# Predictions of a model fitted to DFT for possibly hypothetical materials (not calculations)

ML-r2SCAN with HSE06 band edges run on SrZn2O3 [Immm], S on O's site, in the growth that favours it most (remark: further charges may be stable) finished: formation energy with Fermi level at valence band top (charge 0) = 1.92 eV
ML-r2SCAN+U run on CaU3O10 [P-1] finished: largest spin moment within a sphere = 0.88 μB
ML-DFT-r2SCAN run on K5Nd4Hf4O16F [I-4] finished: Young's modulus = 144 GPa
ML-DFT-r2SCAN run on Lu3NbO7 [Cmcm], neutral vacant Lu site (VLu), Lu-rich finished: change of net moment = 1.11 μB
ML-HSE06 + SOC run on Ga0.5In0.5As/Al0.6875Ga0.3125As0.4375Sb0.5625 interface, (001) orientation, at the in-plane lattice constant of GaSb finished: predicted first layer's gap = 0.266 eV
ML-DFT-r2SCAN run on Zr5TiZn5 [P3m1] finished: elastic constant (C11) = 185 GPa
ML-DFT-r2SCAN run on Co4Ni2Ir3 [C2/m] finished: least unscreened plasma energy over polarisations = 3.99 eV
ML-DFT-r2SCAN run on NdZn2Si2 [P4/nmm] (remark: probably metallic, and in good metals electrons carry most of the heat) finished: minimum lattice thermal conductivity = 0.819 W/(m K)
ML-DFT-r2SCAN run on Mg2Rh9Bi [P4/mmm] finished: reflectance (633 nm) = 71.4 %
ML-r2SCAN with HSE06 band edges run on Na2ZnO2 [I4/mmm], F dopant on an O site (FO) (remark: further charges may be stable) finished: transition level below conduction band (+1/0) = 0.73 eV
ML-DFT-r2SCAN run on Hf2Al3W [R-3m] finished: Poisson ratio = 0.224
ML-DFT-r2SCAN run on Sr2Sn3 [C2/m] finished: cohesive energy = 3.28 eV/atom
ML-DFT-r2SCAN run on ScV2 [I4/mmm] finished: volume = 17.5 Å³/atom
ML-r2SCAN + SOC run on CeAg3SnAs2Se7 [P-1] finished: r2SCAN gap with the coupling = 0.56 eV
ML-DD-r2SCANH with spin-orbit coupling run on Rb2MnHf2Se6 [P1] finished: excess of the least direct gap over the band gap by DD-r2SCANH = 0.041 eV
ML-r2SCAN with HSE06 band edges run on SrSiSb2 [P21/c], P dopant on a Si site (PSi), in the growth that favours it most (remark: further charges may be stable) finished: formation energy with Fermi level at valence band top (charge 0) = 1.21 eV
ML-DFT-r2SCAN run on Cs2Cu2ZrSe4 [P42/mcm] finished: r2SCAN gap without the coupling = 1.98 eV
ML-DFT-r2SCAN run on Y2Zn16Cu3Sn2Ir2Au2 [R-3m] finished: cohesive energy = 2.92 eV/atom
ML-DFT-r2SCAN run on YCoIn5 [P4/mmm] finished: Debye temperature = 268 K
ML-DFT-r2SCAN run on Hf2FePtC [P4/mmm] finished: highest plasma frequency = 4.21 eV
ML-DFT-r2SCAN run on Zr2TiPO6 [Fm-3m] finished: magnetic moment = 0.001 μB/atom
ML-DFT-r2SCAN run on Ca2Zn5Si8O22F2 [C2/m] finished: strongest infrared line = 965 cm-1
ML-DFT-r2SCAN run on Sc3CrGa3Co2 [P63/mmc] finished: Young's modulus = 147 GPa
ML-DFT-r2SCAN run on Nb5O2 [C2/c] finished: transverse sound speed = 3.11 km/s
ML-r2SCAN + SOC run on ordered Ca4Zr0.75Ti0.25N4 [Cm] finished: r2SCAN gap with the coupling = 1.84 eV
ML-r2SCAN+U run on Li4MnCl6F [I-4m2] finished: distance to the next conduction band of its spin = 3.91 eV
ML-DFT-r2SCAN run on Er7AlS5 [Cmcm] finished: volume = 21.9 Å³/atom
ML-DFT-r2SCAN run on Sc5Fe4Pt [P4/mmm] finished: resistivity times mean free path along best axis = 9.4 ×10⁻¹⁶ Ω m²
ML-r2SCAN+rVV10 run on α-Mg3Sb2(10-11) on top of cubic gallium arsenide (110) finished: interface dipole = -1.00 eV
ML-r2SCAN+rVV10 and r2SCAN run on chalcopyrite ZnSiSb2 finished: largest longitudinal e = 0.10 C/m²
ML-DFT-r2SCAN run on HfCoPt2 [P4/mmm] finished: plasmonic quality −ε1/ε2 at 633 nm = 0.00
ML-DFT-r2SCAN run on Cu2CoSe4 [P2/m] finished: reflectance (650 nm) = 48.8 %